Note: every value here is a machine-learned estimate of the named method's result; none was calculated or measured. Some random noise has been added.

Result for C substituting for Si at the interface that SiGe(110) forms with TiNi (remark: an idealized interface), ML-r2SCAN level, best-site segregation energy (interface minus semiconductor interior): -0.8 eV.
In the case of an interstitial F atom and the Co_i defect side by side in MgO (Fm-3m), the binding energy (cost of moving the two defects far apart, all species neutral) from ML-HSE06 is about 5.4 eV.
If you need the binding energy of the added interstitial for Ge containing the Cl interstitial attached to a single P3V defect (remark: all defects neutral), ML-HSE06 gives 3.2 eV.
Based on ML-HSE06, the pair binding energy (energy of the isolated neutral defects minus that of the neutral pair) for the Ti adatom captured by an empty W lattice site in monolayer WS2 is estimated at about 7.3 eV.
What does ML-r2SCAN give for the relaxed work of separation (impurity left on the energetically preferred surface) of the TiN(001)/Ti-ended Ti3SiC2(0001) (312 MAX structure) interface after the addition of P at 6.2 atoms per nm² (remark: not checked against measurements)? 0.88 J/m2.
The entry for an interstitial Al atom placed at the HfSi-on-SiGe(110) interface (remark: an idealized interface) records the ML-r2SCAN bulk-to-interface segregation energy as -2.2 eV.
We report the ML-r2SCAN interfacial segregation energy (energy at the preferred interface site, taking the semiconductor interior as zero) for the Zr_i defect at the Re/Si(111) interface (remark: an idealized interface) as about -0.8 eV.
